Surrogate-model predictions

compound & space group & case & functional & result \\
\hline
beta-Ga2O3 & C2/m & extra Fe atom between lattice sites directly beside a single Ti atom replacing Ga & ML-predicted HSE06 & energy gain upon Ti_Ga(0) + Fe_i(+1) → Ti_Ga–Fe_i(+1) 0.09 eV \\
monoclinic HfO2 & P21/c & As on Hf's site next to Be on Hf's site & ML-predicted HSE06 & neutral binding energy 2.92 eV \\
monoclinic ZrO2 & - & Ga on O's site next to Ta on Zr's site & ML-estimated HSE06 & binding energy in the neutral charge state 2.24 eV \\
2H-WS2 & - & Si-on-W substitution and one Mn atom in place of a host W atom on neighbouring sites & ML-predicted HSE06 & neutral complex dissociation energy 0.54 eV \\
tetragonal SrTiO3 & I4/mcm & substitutional Ca on the Sr site and Li substituting for Sr side by side & ML-predicted HSE06 & binding energy of the pair in charge state +1 0.02 eV \\
wurtzite AlN & - & interstitial Ni atom and the C interstitial side by side & estimated HSE06 & binding energy for C_i(+2) + Ni_i(+2) → C_i–Ni_i(+4) -1.47 eV \\
diamond cubic Si & Fd-3m & In substituting for Si beside Be on the Si site & estimated HSE06 & complex binding energy, Be_Si(-2) + In_Si(0) + h⁺ → Be_Si–In_Si(-1) 1.01 eV \\
wurtzite GaN & - & C in place of one N atom next to Cl substituting for N & ML-estimated HSE06 & binding energy when E_F lies at the conduction band's bottom 0.7 eV \\
zinc-blende SiC & - & complex of an Al atom occupying a Si site and a K atom at an interstitial site & ML-estimated HSE06 & E_B (neutral) 2.67 eV \\
HfZrO4 & Pc & Al on Hf's site next to Fe on Hf's site, an ordered alloy & ML-predicted HSE06 & complex binding energy, Al_Hf(+1) + Fe_Hf(+1) → Al_Hf–Fe_Hf(+2) 0.4 eV \\
low quartz (SiO2) & - & Zn_Si-H_i complex & ML-estimated HSE06 & pair binding energy at total charge 0 2.26 eV \\
wurtzite ZnO & P63mc & In at a site normally held by Zn directly beside an extra Cr atom between lattice sites & ML-predicted HSE06 & binding energy (attraction positive) for In_Zn(+1) + Cr_i(+2) → In_Zn–Cr_i(+3) -1.09 eV \\
zinc-blende GaAs & - & interstitial C next to interstitial H & surrogate HSE06 & binding energy for C_i(-1) + H_i(+1) → C_i–H_i(0) 1.87 eV \\
zinc-blende CdTe & F-43m & Sn_Cd substitutional defect as a nearest neighbour of one Al atom in place of a host Cd atom & ML-estimated HSE06 & binding energy (positive if they attract) (Fermi level at the valence band's top) -0.42 eV \\
rutile TiO2 & - & Al_Ti-Li_Ti pair & surrogate HSE06 & binding energy of the -1 complex 0.51 eV \\
diamond & - & Be_i-K_i pair & ML-estimated HSE06 & binding energy (positive if they attract) (between neutral defects) 0.91 eV \\